Formula, Functional, Remark, Formation energy [eV/atom]
amorphous (MgO)0.895(Y2O3)0.077(Al2O3)0.028, ML-r2SCAN+rVV10, a learned potential made the glass, -3.02
amorphous Si49La44Co7 oxynitride with 46% N, ML-r2SCAN+rVV10, a learned potential made the glass, -2.42
Cu85B6P9 glass (at.%), ML-r2SCAN, a learned potential made the glass, 0.06
Ni40Fe32Ta23P5 glass (at.%), ML-r2SCAN, a learned potential made the glass, -0.06
amorphous Al31Sb22Te47 (at.%), ML-r2SCAN+rVV10, a learned potential made the glass, -0.26
Fe71Ni18P11 glass (at.%), ML-r2SCAN, a learned potential made the glass, -0.03
"amorphous Nb48N27O6H19 (at.%, mass density 2.185 g cm⁻³)", ML-r2SCAN+rVV10, a learned potential made the glass, -0.82
amorphous C97H3 (mass density 3.084 g cm⁻³), ML-r2SCAN+rVV10, a learned potential made the glass, 0.57